Rough figures, taken from calculations and perturbed at random

Within approximate r2SCAN, Fe diffusing interstitially in cadmium(II) telluride in F-43m, cubic (zinc-blende, q=+1, unpaired electrons: 3) (remark: The search reached its limit of time before it had tried every likely hop, so a lower path is likelier than usual) is found to have a migration barrier (in all three dimensions) of 0.27 eV.
Within approximate HSE06, vanadium diffusing interstitially in yttrium oxide fluoride in R-3m, rhombohedral (rhombohedral, q=+2, unpaired electrons: 3) (remark: r2SCAN's barrier changed by +0.32 eV from the smaller supercell to the larger, so it may not be converged in the cell's size; In r2SCAN the search met a form with two or more host atoms on other elements' sites, 3.3 eV under the path's top) is found to have a migration barrier (in all three dimensions) of 3.75 eV.
Si diffusing interstitially in zinc monosulfide in F-43m, cubic (zinc-blende, q=0) was studied in approximate r2SCAN (remark: At the highest saddle the closed shell isn't the lowest electronic state), where its migration barrier (in all three dimensions) equals 0.64 eV.
Be diffusing interstitially in hafnium zirconate in Pc, monoclinic (ordered ferroelectric, q=+2) was studied in approximate r2SCAN, where its migration barrier (along [1 0 0]) equals 0.68 eV.
Within approximate r2SCAN, Si diffusing interstitially in boron nitride in F-43m, cubic (zinc-blende, q=+2) is found to have a migration barrier (in all three dimensions) of 4.57 eV.
O diffusing interstitially in calcium difluoride in Fm-3m, cubic (fluorite-type, q=0) was studied in approximate r2SCAN, where its migration barrier (in all three dimensions) equals 0.5 eV.
Within approximate r2SCAN, As diffusing interstitially in magnesium monoxide in Fm-3m, cubic (rock-salt, q=-1) is found to have a migration barrier (in all three dimensions) of 1.52 eV.
Ca diffusing interstitially in SiGe in F-43m, cubic (ordered zinc-blende, q=+2) was studied in approximate r2SCAN, where its migration barrier (in all three dimensions) equals 1.34 eV.
Sn diffusing interstitially in aluminium arsenide in F-43m, cubic (zinc-blende, q=0) was studied in approximate r2SCAN, where its migration barrier (in all three dimensions) equals 1.05 eV.
La diffusing interstitially in tungsten(IV) selenide in P6<sub>3</sub>/mmc, hexagonal (bulk 2H, q=+3) was studied in approximate r2SCAN (remark: r2SCAN's barrier changed by -0.38 eV from the smaller supercell to the larger, so it may not be converged in the cell's size), where its migration barrier (within the (0 0 1) plane) equals 1.68 eV.
Within approximate r2SCAN, Ni migration by the interstitial mechanism in Sc2O3 in Ia-3 (bixbyite, charge +2, unpaired electrons: 2) is found to have a migration barrier (in all three dimensions) of 2.14 eV.
Within approximate r2SCAN, Ge diffusing interstitially in zinc monoselenide in F-43m, cubic (zinc-blende, q=0) is found to have a migration barrier (in all three dimensions) of 0.01 eV.
Mo diffusing interstitially in gallium sesquioxide in C2/m, monoclinic (β-phase, q=+4, unpaired electrons: 2) was studied in approximate HSE06 (remark: r2SCAN's barrier changed by +0.31 eV from the smaller supercell to the larger, so it may not be converged in the cell's size; In r2SCAN a form with the displaced host atom further from the guest, or the host further rearranged, lies up to 0.3 eV below the lowest compact form), where its migration barrier (along [0 0 1]) equals 1.56 eV.
Within approximate r2SCAN, Ge migration by the vacancy mechanism in Nb in Im-3m (bcc, on Nb's site, paired with a vacancy of Nb) is found to have a migration barrier (in all three dimensions) of 0.65 eV.
Within approximate r2SCAN, Hf diffusing interstitially in gallium mononitride in P6<sub>3</sub>mc, hexagonal (wurtzite, q=+2) (remark: In r2SCAN a form with the displaced host atom further from the guest, or the host further rearranged, lies up to 0.1 eV below the lowest compact form) is found to have a migration barrier (within the (0 0 1) plane) of 1.59 eV.
Within approximate HSE06, Mn migration by the interstitial mechanism in TiO2 in I41/amd (anatase, charge +3, unpaired electrons: 4) is found to have a migration barrier (in all three dimensions) of 1.03 eV.